Estimates, from a fitted model

Each compound, then its ML-estimated C13 [GPa]
CuGe₂O₅ = 84
Ga₃Ca = 30.4
Os₅Si₃ = 205
TlIn3As2S10 = 17.6
Zr₀.₉₉Ta₀.₀₁Se₂ = 8.9
Zn₀.₄Mg₂.₆O₄ = 77
AsCd₂ = 45.1
Cu₂CoO₃F = 104
Fe₀.₉₅Pt₀.₀₅ = 134
Na₀.₉₆Ag₀.₀₄AsF₆ (space group R-3) = 6.9